Approximate values from a learned model for possibly hypothetical materials (not simulated directly).

ML-GGA-PBEsol run on Nb₆N₇ [#62] finished: bulk modulus = 313 GPa
ML-r²SCAN run on BeFe₂C₂ [#139] finished: bulk modulus = 206 GPa
ML-r²SCAN run on Pu₂Pd₂Pb [#127] finished: bulk modulus = 83 GPa
ML-r2SCAN+rVV10 run on ScAsO₃ [#146] finished: bulk modulus = 51.1 GPa
ML-r²SCAN run on Y3Pt3In2Ge [Amm2] finished: bulk modulus = 116 GPa
ML-r²SCAN run on Cu2Sn2As3N [C2] finished: bulk modulus = 78 GPa
ML-r²SCAN run on AuAgB₂ [#194] finished: bulk modulus = 151 GPa
ML-r2SCAN+rVV10 run on Ba₅Li₃H₃Cl₁₀ [#4] finished: bulk modulus = 31.3 GPa
ML-r²SCAN run on Be₃B₆C₂ [#37] finished: bulk modulus = 202 GPa
ML-r²SCAN run on YIn4Co4Ni6Au2 [Pm] finished: bulk modulus = 137 GPa
ML-r²SCAN run on Ca2Mn2Si [C2/c] finished: bulk modulus = 45.6 GPa
ML-r²SCAN run on BaMnFeSb2 [I-4m2] finished: bulk modulus = 43.9 GPa